These calculated values have been blurred a little, so none is exact.

For reference, the approximate r2SCAN (Ansatz, unrelaxed, spin orbit: False) electron injection barrier shift for Sb substituting for Si in plane 5 (site 1, 4 Si neighbors) at the a-Zr0.50Si0.50/Si interface, sample 2 is about -0.87 eV.
When C in place of As at the interface of In0.5Al0.5As on In0.5Ga0.5As(001) (1.44×10¹⁴ per cm²) is treated with approximate HSE06, the substitutional impurity energy on the arsenic site in the bulk region of In0.5Ga0.5As, referenced to the principal interface site is 0.18 eV.
If you need the dopant energy difference (Si0.75Ge0.25 interior minus Si interior) for substitutional Al on Ge or Si sites at the Si0.75Ge0.25/Si(110) interface (1.19·10¹⁴ at./cm²) (remark: the alloy is an ordered stand-in), approximate HSE06 gives about -0.17 eV.
When R32 Ga7Te10(01-12) deposited on P4/nmm LaOF(100) is treated with approximate r2SCAN+rVV10 with HSE06 band edges, the conduction band offset of the film with respect to the substrate is about -2.8 eV.
Method: approximate HSE06; property: binding energy of the complex for (Y_Al–O_i)^{×} formed from Y_Al^{×} + O_i^{×} (positive = bound); structure: Y on Al's site next to interstitial O in α-Al2O3 (R-3c); value: 0.62 eV.
In this work, the binding energy of the complex for (Mg_Hf–V_O)^{×} formed from Mg_Hf′′ + V_O^{••} (positive = bound) for a vacancy–Mg defect pair (V_O–Mg_Hf) in monoclinic Hf1 O4 Zr1 (Pc, modeled as an ordered alloy) at the approximate r2SCAN level is about 1.4 eV.
Modelling a Si–Li defect pair (Si_Ga–Li_Zn) in monoclinic Ga1 In1 O4 Zn1 (P2/m, modeled as an ordered alloy) with approximate HSE06, one finds that the binding energy of the complex for neutral defects (positive = bound) is about 2.86 eV.
For the E_seg (from bulk Si) for interfacial Br_i in Si0.75Ge0.25/Si(001) (1.69·10¹⁴ at./cm²) (remark: the alloy is an ordered stand-in), the approximate r2SCAN value is about -0.11 eV.
Approximate HSE06 puts the binding energy of the complex for (Y_Hf–F_i)′′ formed from Y_Hf′ + F_i′ (positive = bound) for a F–Y defect pair (F_i–Y_Hf) in monoclinic HfO2 (P21/c) (remark: Y_Hf–F_i can rearrange into a lower defect; F_i can rearrange into a lower defect) at about 0.3 eV.
We report the approximate PBE0 (0/−1) charge transition level above the VBM for a Zn–Be defect pair (Zn_Ga–Be_Ga) in β-Ga2O3 (C2/m) as about 1.79 eV.
The metastable (0/−1) charge transition level below the CBM that approximate HSE06 assigns to an O–Nb defect pair (O_i–Nb_Zr) in monoclinic ZrO2 is about 3.4 eV.
In this work, the migration barrier in all three dimensions for migration of the Mg_Cu–V_Cu pair in fcc Cu (Fm-3m) at the approximate r2SCAN level is about 0.8 eV.
Modelling the Ru (11-22) GB with C interstitials at sites 2 and 3 with approximate r2SCAN (Ansatz, on a learned potential's structure, coarse mesh), one finds that the per-defect segregation energy is -0.9 eV.
Entry for crystalline Ti3TaN4 on amorphous HfSiO4 (remark: a learned potential made the glass): approximate r2SCAN unrelaxed work of separation = about 1.1 J/m^2.
This section concerns Pd in hcp Co at 800 K, whose free energy change per solute atom on segregation from the bulk to grain boundaries in approximate r2SCAN is about -0.1 eV.
The approximate r2SCAN value of the ΔE relative to the closest pair (lowest found, q = +1, d = 4.01 Å) for a Si–P defect pair (Si_Ge–P_Ge) in diamond-cubic Ge (Fd-3m) is about 0.02 eV.
In this work, the energy difference ΔE (Ge site in the 2nd Si0.75Ge0.25 atomic plane minus main interfacial site) for the Si/Si0.75Ge0.25(001) heterostructure with S replacing an interfacial Ge or Si atom (1.66·10¹⁴ at./cm²) (remark: the alloy is an ordered stand-in) at the approximate HSE06 level is -0.02 eV.
